This document contains no calculations or measurements, only machine-learned estimates of what each named method would give. Some random noise has been added.

Q: What is the ML-r2SCAN meta-GGA interfacial work of separation (both surfaces relaxed, impurity retained by the one that binds it more strongly) for In(101) bonded to LiNbO3(11-20) (lithium niobate structure) with P at 7.9 atoms per nm² in between (remark: not checked against measurements)? A: 0.32 J/m2.
Density functional theory with ML-r2SCAN meta-GGA puts the relaxed film-substrate work of separation for the TiAl(101)/ZrO2(210) (polar orthorhombic hafnia structure) junction incorporating Si at 11.2 atoms per nm² (remark: not checked against measurements) at about 0.9 J/m2.
In ML-r2SCAN meta-GGA, the relaxed work of separation associated with Sn(100) bonded to Mo2N(101) (anti-anatase structure) with Al at 7.9 atoms per nm² in between (remark: not checked against measurements) is 1.0 J/m2.
Next is Pt3Sn(111) in contact with CaF2(111) (fluorite structure) across an interface containing Cl at a dose of 7.9e14 cm^-2 (remark: this method failed a lab check: a work of adhesion's change between two substrates), where ML-r²SCAN+rVV10 puts the work of separation (relaxed, with the impurity staying on whichever surface gives the lower energy) at 0.4 J/m2.
At the ML-r²SCAN+rVV10 level, the relaxed work of separation for the interface between W(110) and TaN(110) (rock salt structure) containing an amount of P equivalent to 1/4 ML (remark: this method has passed no lab check, and failed one on pairs that react) is 3.1 J/m2.
What does ML-r2SCAN meta-GGA give for the interfacial work of separation of a layer of Ru(0001) on a substrate of CdF2(111) (fluorite structure) with 8.0 atoms of F per square nanometre sandwiched between them (remark: not checked against measurements)? 0.98 J/m2.
For an interface holding 0.88 ML of S between Au(001) and ReB2(10-10) (rhenium diboride structure) (remark: this method has passed no lab check, and failed one on pairs that react), the relaxed work of adhesion expected from ML-r²SCAN+rVV10 is 0.60 J/m2.
With ML-r²SCAN+rVV10, the impurity-modified work of separation for the AgMg(110)/ZrO2(111) (baddeleyite structure) junction incorporating 3/4 ML of C (remark: this method failed a lab check: a work of adhesion's change between two substrates) is 0.9 J/m2.
